compound	space group	case	method	result
Ta2AlGaSb2	R3	(0001) surface	an ML model of the study of adsorption in HSE06+D4 (starting from r2SCAN's structures)	oxygen adsorption energy E_ads at the HSE06-D4 level -1.41 eV
(103)-oriented MgAu2Al3 surface	#123	-	ML-RPBE	Ead of N using RPBE -0.78 eV
VTiN2	R-3m	(10-11) surface	ML-RPBE	ΔE_ads(OH) at the RPBE level -1.43 eV
(20-1)-oriented NiInTiS3 surface	#11	-	ML-RPBE	Ead of H using RPBE 0.36 eV
(001)-oriented Hf3TaV8 surface	#8	-	ML-DFT-r2SCAN	energy of fluorine adsorption with the regularized-restored SCAN (r²SCAN) functional -2.92 eV
GaO	Pmmn	(031) surface	an ML model of the study of adsorption in HSE06+D4 (starting from r2SCAN's structures)	H2O adsorption energy (HSE06+D4) -0.98 eV
(001)-oriented Sr24Ir7Ru surface	#115	-	ML-BEEF-vdW, on RPBE's structures	adsorption energy ΔE_O calculated with the BEEF-vdW functional -2.00 eV
(100)-oriented VCu4Ge surface	#12	-	ML-RPBE	ΔE_ads(OH) at the RPBE level -0.39 eV
(131)-oriented LaSn3Te2IrRh surface	#65	-	an ML model of the study of adsorption in HSE06 (starting from r2SCAN+rVV10's structures)	energy of hydrogen adsorption with the Heyd–Scuseria–Ernzerhof (HSE06) functional -0.45 eV
(01-12)-oriented Ca3Al6Fe2NiO16 surface	#156	-	ML-RPBE	Ead of H using RPBE -0.67 eV
(102)-oriented MnRh2Pt surface	#123	-	an ML model of the study of adsorption in HSE06+D4 (starting from r2SCAN's structures)	CO adsorption energy (HSE06+D4) -2.38 eV
(116)-oriented ordered GaAs0.8P0.2 surface	#115	-	ML-RPBE	Ead of N using RPBE 1.38 eV
RbHf6N8	P2/m	(310) surface	ML-RPBE	Ead of N using RPBE 0.49 eV
(010)-oriented ZnGa3ON3 surface	#13	-	an ML model of the study of adsorption in HSE06 (starting from r2SCAN's structures)	ΔE_ads(CO) at the HSE06 level -0.75 eV
(010)-oriented OsPdS surface	#14	-	an ML model of the study of adsorption in HSE06 (starting from r2SCAN's structures)	energy of oxygen adsorption with the Heyd–Scuseria–Ernzerhof (HSE06) functional 1.06 eV
NbSi2	I4/mmm	(105) surface	an ML model of the study of adsorption in HSE06 (starting from r2SCAN+rVV10's structures)	energy of oxygen adsorption with the Heyd–Scuseria–Ernzerhof (HSE06) functional -1.02 eV
(001)-oriented ZrNb2Re surface	#71	-	ML-RPBE	Ead of H using RPBE -0.89 eV
HfZr2ScCu2Ge4	P3121	(01-12) surface	ML-RPBE	ΔE_ads(OH) at the RPBE level -1.80 eV
(101)-oriented Zr2Pt9Cu surface	#123	-	ML-DFT-r2SCAN	energy of fluorine adsorption with the regularized-restored SCAN (r²SCAN) functional -1.21 eV
YbNiInGa	Cmc21	(010) surface	ML-RPBE	Ead of H using RPBE -0.20 eV
PdCu24Al7	Imm2	(100) surface	ML-RPBE	ΔE_ads(CO) at the RPBE level -0.71 eV
ThNi2H6	P-62m	(10-10) surface	an ML model of the study of adsorption in HSE06+D4 (starting from r2SCAN+rVV10's structures)	oxygen adsorption energy E_ads at the HSE06-D4 level -1.10 eV
(10-11)-oriented NdSn3Be2 surface	#191	-	ML-DFT-r2SCAN	energy of chlorine adsorption with the regularized-restored SCAN (r²SCAN) functional -1.71 eV
MgCu3Mn2Ru2O12	C2/m	(001) surface	ML-DFT-r2SCAN	NH3 adsorption energy (r2SCAN) -1.54 eV
(211)-oriented Li2PbZrO4 surface	#142	-	an ML model of the study of adsorption in HSE06 (starting from r2SCAN's structures)	energy of fluorine adsorption with the Heyd–Scuseria–Ernzerhof (HSE06) functional 0.16 eV
(001)-oriented Ho2Ni2Zr surface	#71	-	ML-RPBE	Ead of N using RPBE -1.71 eV
(110)-oriented Ti2RuSb3 surface	#115	-	an ML model of the study of adsorption in HSE06+D4 (starting from r2SCAN's structures)	CO adsorption energy (HSE06+D4) -2.07 eV
(100)-oriented BaAlGe3 surface	#107	-	an ML model of the study of adsorption in HSE06 (starting from r2SCAN+rVV10's structures)	energy of oxygen adsorption with the Heyd–Scuseria–Ernzerhof (HSE06) functional -1.26 eV
Fe2GeSi	P21	(100) surface	an ML model of the study of adsorption in HSE06+D4 (starting from r2SCAN's structures)	fluorine adsorption energy E_ads at the HSE06-D4 level -0.62 eV
(110)-oriented RhPdPb4 surface	#97	-	an ML model of the study of adsorption in HSE06+D4 (starting from r2SCAN's structures)	CO adsorption energy (HSE06+D4) -1.44 eV
BaSrCo4B4	I4/mmm	(001) surface	an ML model of the study of adsorption in HSE06+D4 (starting from r2SCAN's structures)	hydrogen adsorption energy E_ads at the HSE06-D4 level -0.78 eV
(010)-oriented NbGaGe surface	#63	-	ML-DFT-r2SCAN	NH2 adsorption energy (r2SCAN) -0.15 eV